Surrogate-model predictions for real and hypothetical materials (not calculations).

* CrGa15Si8Te8 [C2], Te vacancy, in the growth that favours it most: ML-r2SCAN with HSE06 band edges (remark: further charges may be stable) formation energy for E$_{F}$ in the middle of the band gap 2.15 eV